Estimated by a model fitted to DFT

| compound | symmetry | case | method | remark | result |
|---|---|---|---|---|---|
| 3C-SiC | - | complex of Au substituting for Si and N in place of one C atom | ML-estimated HSE06 | - | binding energy of the -2 complex 1.98 eV |
| BN | F-43m | interstitial Cl atom and substitutional C on the B site on neighbouring sites | ML-predicted HSE06 | - | binding energy with the Fermi level at the valence band's top -0.21 eV |
| rutile SnO2 | P42/mnm | N_O-S_O complex | estimated HSE06 | - | binding energy of the 0 complex 0.15 eV |
| hafnon, HfSiO4 | - | one Ag atom in place of a host Hf atom and substitutional Fe on the Si site on neighbouring sites | surrogate HSE06 | shallow levels aren't counted | transition level for -3/-4 relative to the VBM 3.05 eV |
| wurtzite ZnO | - | Fe on Zn's site next to Li on Zn's site | estimated HSE06 | - | binding energy evaluated at mid-gap 0.59 eV |
| β-Si3N4 | - | Hf_Si-S_N complex | ML-predicted HSE06 | shallow levels aren't counted | thermodynamic charge transition level (-1/-2) from the valence band 5.32 eV |
| BeO | P63mc | Te hopping via vacancies, wurtzite, on O's site, paired with a vacancy of O, charge +2 | ML-predicted r2SCAN | - | migration energy 3.89 eV |
| sapphire (Al2O3) | - | substitutional carbon on the oxygen sublattice paired with iron replacing an aluminum atom | ML-estimated HSE06 | shallow levels aren't counted | transition level for +2/+1 relative to the VBM 2.71 eV |
| C | Fd-3m | O_C-Y_C complex | estimated HSE06 | - | fixed-charge binding energy (q = +1) 5.14 eV |
| hexagonal GaN | - | As occupying one N site with Zr on the Ga sublattice as its nearest neighbour | ML-predicted HSE06 | shallow levels aren't counted | +2/+1 thermodynamic level (from VBM) 0.03 eV |
| cubic GaSb | - | vacant gallium site beside carbon on the gallium site | ML-HSE06 | - | association energy for C_Ga(+1) + v_Ga(-2) → C_Ga–v_Ga(-1) 0.67 eV |
| m-ZrO2 | - | Nb on the Zr site beside Ba in place of one Zr atom | ML-estimated HSE06 | shallow levels aren't counted | transition level below conduction band (+1/-1) 3.78 eV |
| polar orthorhombic HfO2 | - | As(i)(0) | ML-estimated r2SCAN | - | rate-limiting migration barrier 1.2 eV |
| rock-salt MgO | - | nearest-neighbor pair of lithium at a magnesium site and indium at a magnesium site | ML-estimated HSE06 | - | binding energy at E_F = mid-gap 0.46 eV |
| tetragonal SrTiO3 | I4/mcm | As substituting for Ti next to Zr on the Ti sublattice | ML-estimated HSE06 | - | stabilization energy of the pair in As_Ti(+1) + Zr_Ti(0) → As_Ti–Zr_Ti(+1) -0.08 eV |
| fluorite-type CoSi2 | - | Y_Co with a neighbouring V_Co | ML-predicted r2SCAN | - | energy barrier for diffusion (excluding formation) 2.84 eV |
| 2H-WSe2 | P63/mmc | nearest-neighbour configuration of Ti occupying one W site and one Si atom in place of a host Se atom | estimated HSE06 | - | binding energy (positive if they attract) (between neutral defects) 0.38 eV |
| Y3Al5O12 | Ia-3d | W migration by the interstitial mechanism, garnet, charge +6 | ML-estimated r2SCAN | - | hopping barrier for long-range diffusion 1.83 eV |
| zinc-blende GaAs | F-43m | complex of Ta on the Ga sublattice and F at an interstitial site at nearest-neighbour separation | surrogate HSE06 | - | binding energy evaluated at the valence band's top 0.44 eV |
| InGaZnO4 | P2/m | Hf substituting for In and a single Co interstitial side by side, an ordered alloy | ML-estimated HSE06 | - | binding energy (positive if they attract) (Hf_In(+1) + Co_i(+3) → Hf_In–Co_i(+4)) -0.92 eV |
| bulk 2H-WS2 | - | Fe on W's site next to N on S's site | ML-estimated HSE06 | - | binding energy (positive if they attract) (Fermi level at the conduction band's bottom) -1.09 eV |
| germanium | - | interstitially diffusing Ta carrying total charge +1 | ML-estimated r2SCAN | - | migration energy 1.56 eV |
| HfZrO4 | Pc | nearest-neighbour configuration of the Mn interstitial and C substituting for O, an ordered alloy | estimated HSE06 | shallow levels aren't counted | ε(0/-1) referenced to the valence band edge 3.42 eV |
| wurtzite aluminum nitride | - | complex of a vacant Al site and the vanadium interstitial | ML-HSE06 hybrid DFT | shallow levels aren't counted | transition level above valence band (0/-1) 3.51 eV |
| zinc-blende SiGe | - | 1NN complex of an extra N atom between lattice sites with the Li_i defect, an ordered alloy | ML-predicted HSE06 | shallow levels aren't counted | +1/0 level relative to the VBM 0.05 eV |
| beta-Ga2O3 | C2/m | substitutional Ti on the Ga site with Se occupying one O site as its nearest neighbour | estimated HSE06 | - | charge-neutral pair binding energy -0.11 eV |
| BAs | F-43m | Ta migration by the vacancy mechanism, zinc-blende, on B's site, paired with a vacancy of B, charge 0 | ML-predicted r2SCAN | - | migration enthalpy 3.75 eV |
| diamond cubic Si | Fd-3m | F_i-Fe_i complex | ML-HSE06 | - | binding energy for F_i(+1) + Fe_i(0) → F_i–Fe_i(+1) 0.45 eV |
| bixbyite Y2O3 | - | complex of Si at an Y site and Sr on the Y site | ML-predicted HSE06 | - | binding energy (positive if they attract) (Si_Y(-1) + Sr_Y(-1) → Si_Y–Sr_Y(-2)) 0.01 eV |
| zinc-blende CdTe | F-43m | vacancy of Cd next to interstitial K | ML-HSE06 | shallow levels aren't counted | ε(+1/-1) − E_V 0.27 eV |
| rhombohedral LaAlO3 | - | substitutional Si on the La sublattice paired with substitutional Zn on the Al sublattice | ML-HSE06 | shallow levels aren't counted | transition level above valence band (+2/+1) 0.49 eV |
| anatase TiO2 | I41/amd | Ga on Ti's site next to Se on O's site | ML-HSE06 | - | binding energy (positive if they attract) (Ga_Ti(-1) + Se_O(+6) → Ga_Ti–Se_O(+5)) 1.4 eV |